Estimated by a model fitted to DFT

When L12 ThRh3(110)/cubic TlBr(110) is calculated with estimated r2SCAN+rVV10 (remark: this method failed a lab check: work of separation), the work of separation is 1.8 J/m^2.
When hexagonal SrPd5(10-10)/hexagonal Sr(0001) is calculated with estimated r2SCAN+rVV10, the work of separation is 3.1 J/m^2.
We ran estimated r2SCAN+rVV10 on CuZn(110) on ZrO2(210) (polar orthorhombic hafnia structure) (remark: this method failed a lab check: a work of adhesion's change between two substrates) and found that its work of separation is 1 J/m^2.
When tetragonal Cu2ZnGeSe4(101)/cubic GaAs(110) is calculated with estimated r2SCAN+rVV10, the work of separation is 0.8 J/m^2.